the BaSi/a-Al2O3 interface, interfacial oxygen 2 nm⁻² was studied in ML-r2SCAN meta-GGA (remark: a learned potential made the glass), where its rigid work of separation equals 2.08 J m⁻².

The Nb–Si antisite pair in tetragonal Nb2Si3As in P4mm (charge: 0) was studied in ML-r2SCAN meta-GGA, where its E_f (close antisite pair) equals 3.91 eV.

Within ML-HSE06 + spin-orbit coupling, the interface of InxAl1−xAs (x = 0.9375) with InxAl1−xAs (x = 0.0625) (substrate: GaSb(110)) (remark: this method failed a lab check) is found to have a conduction-band edge of In0.0625Al0.9375As above that of In0.9375Al0.0625As of 0.73 eV.

Within ML-r2SCAN meta-GGA, monoclinic Gd2PdPtO6 in C2/m is found to have a heat of formation of -2.21 eV atom⁻¹.

the Be3Pd/a-HfSiO4 interface was studied in ML-r2SCAN meta-GGA (remark: a learned potential made the glass), where its rigid work of separation equals 2.18 J m⁻².

AlAs0.25P0.75/Zn0.5625Mg0.4375S0.25Se0.75 on GaAs(001) was studied in ML-HSE06 + spin-orbit coupling (remark: this method failed a lab check), where its valence-band edge of AlAs0.25P0.75 above that of Zn0.5625Mg0.4375S0.25Se0.75 equals 0.73 eV.

the GaN(0001)/VB2 interface was studied in ML-r2SCAN with HSE06 band edges (remark: this method failed a lab check), where its E_c − E_F at the interface equals 1.34 eV.

Ba in dilute solid solution in alpha-tantalum was studied in ML-r2SCAN meta-GGA, where its solution enthalpy referenced to the pure solute element equals 5.01 eV.

SrGe(BO3)2 in P21/c was studied in ML-r2SCAN+rVV10, where its hole mass equals 6.3 m0.

Within ML-r2SCAN with HSE06 band edges, Te-site N in rhombohedral BiSc(AlTe3)2 in R-3 (at the chemical potential limit most favorable to the defect) (remark: further charges may be stable) is found to have a formation energy (E_F = E_g/2) of 2.18 eV.

the orthorhombic AlO2H(100)/tetragonal PtS(110) heterointerface was studied in ML-r2SCAN+rVV10 with HSE06 band edges, where its valence-band edge of AlO2H above that of PtS equals -3.10 eV.

Within ML-r2SCAN meta-GGA, tetragonal NaMgAu5 in I-4m2 is found to have a heat of formation of -0.34 eV atom⁻¹.